{"formula": "AlO12P3TiZn", "sg": "R3c", "xc": "ML-DFT-HSE06", "electronic permittivity": 3.01}
{"formula": "CaMg5N6Nb2O2", "sg": "Imm2", "xc": "ML-DFT-r2SCAN", "electronic permittivity": 6.96}
{"formula": "Ge3OSe2", "sg": "P3m1", "xc": "ML-r²SCAN and r²SCAN+rVV10", "electronic permittivity": 12.9}
{"formula": "RbHf2TaNi2P2O14", "sg": "C2/m", "xc": "ML-HSE06, on the structure from r²SCAN", "electronic permittivity in HSE06": 3.12}
{"formula": "rubidium nickel chromium fluoride (RbNiCrF6)", "sg": "Imma", "xc": "ML-DFT-HSE06", "electronic permittivity": 2.26}
{"formula": "MgNi2O8P2", "sg": "C2/c", "xc": "ML-DFT-HSE06", "electronic permittivity": 2.99}
{"formula": "magnesium manganese sulfide (Mg3MnS4)", "sg": "P-43m", "xc": "ML-r²SCAN and r²SCAN+rVV10", "electronic permittivity": 4.07}
{"formula": "hafnium iron tin oxide (HfFeSnO5)", "sg": "Cm", "xc": "ML-DFT-r2SCAN", "electronic permittivity by r2SCAN": 4.49}